Approximate values from a learned model for known or invented materials

a-Ta–O–N (32.3 at.% Ta, 41.3 at.% O and 26.4 at.% N) | ML-r²SCAN+rVV10 (remark: a learned potential made the glass) | formation energy -2.30 eV/atom
amorphous Hf69W17Al14 oxide | ML-r²SCAN+rVV10 (remark: a learned potential made the glass) | formation energy -3.32 eV/atom
amorphous Zn49Sn23Ga22Te6 oxide | ML-r²SCAN+rVV10 (remark: a learned potential made the glass) | formation energy -1.73 eV/atom
a-Zr23.1Si6.8Bi4.1O66 | ML-r²SCAN+rVV10 (remark: a learned potential made the glass) | formation energy -3.28 eV/atom